Please note that all values here are machine-learned estimates of the indicated method's results, not actual calculations or measurements. Some random noise has been added.

Note that the estimated HSE06 binding energy Eb (neutral pair from neutral constituents, positive = bound) for a W_i-Bi_As pair in GaAs (gallium(III) arsenide) is 0.5 eV.
Estimated HSE06 puts the complex binding energy (neutral defects, positive if bound) for a complex of a Nb-on-Cu substitution and a Pt interstitial (Nb_Cu–Pt_i) in red copper oxide (Pn-3m, #224) at 3.1 eV.
Result for interstitial Fe in the interfacial region of TaSi$_2$/Ge(111) (remark: an idealized interface), estimated r2SCAN level, segregation energy (dopant energy at the best interface site minus that inside the semiconductor): about -3.3 eV.
Within estimated r2SCAN, the bulk-to-interface segregation energy for the Ga-on-Si substitution at the a-Ta$_{0.8}$Zr$_{0.2}$O$_{2.4}$/SiGe$_3$(001) interface (remark: an idealized interface; a learned potential made the glass) comes to about -0.3 eV.
Q: What is the estimated HSE06 binding energy (positive if they attract) (between neutral defects) for Ca on Ge's site next to Co on Ge's site in zinc-blende SiGe (F-43m, an ordered alloy)? A: about 0.9 eV.
Note that the estimated HSE06 E_b (positive means attraction) for neutral defects for W on Zn's site next to interstitial N in zinc-blende ZnS (F-43m) is about 5.24 eV.
We consider the manganese-rhenium pair (Mnᵢ–Re_Si) in diamond cubic Si, for which the estimated HSE06 pairing energy (energy released on pairing) for neutral defects is 1.9 eV.
Entry for Ba on Si's site next to Nb on Si's site in diamond cubic Si (Fd-3m): estimated HSE06 pair binding energy for neutral defects (positive means attraction) = 3.86 eV.
Question: For the In_Si substitutional defect at the junction of CuSe$_2$ and Si(100) (remark: an idealized interface), what is the dopant segregation energy (best interface site relative to the semiconductor interior, negative if the interface is preferred) in estimated r2SCAN? Answer: -1.79 eV.
For reference, the estimated HSE06 binding energy (positive if they attract) (between neutral defects) for a B–Y defect pair (BGe–YGe) in zinc-blende SiGe (F-43m, compositionally ordered alloy) is 0.5 eV.
Modelling Re(0001) on Hf-terminated SrHfO$_3$(010) (orthorhombic perovskite structure) with B at 2.0 atoms per nm² between them (remark: this method failed a lab check: a work of adhesion's change between two substrates) with estimated r2SCAN+rVV10, one finds that the relaxed adhesion energy (work per area to split the interface, minimized over which surface keeps the impurity) is about 2.1 J/m².
The entry for Ca(111) in contact with Ti-terminated Ti$_2$AlC(0001) (211 MAX structure) across an interface containing 12.4 atoms/nm² of F (remark: not checked against measurements) records the estimated r2SCAN relaxed interfacial work of separation as 0.7 J/m².
The value we adopt for the estimated HSE06 complex binding energy (positive if bound) for neutral pair from neutral constituents of the Hf–Zr complex (Hf$_{Si}$–Zr$_{Si}$) in Si-I is 1.7 eV.
In this work, the binding energy (positive if they attract) (between neutral defects) for a pair made of a substitutional B dopant and a substitutional Ba dopant in diamond-cubic germanium at the estimated HSE06 level is 0.7 eV.
For a single N atom replacing Si where TaNi$_2$ meets SiGe(100) (remark: an idealized interface), estimated r2SCAN gives the bulk-to-interface segregation energy as about -3.9 eV.
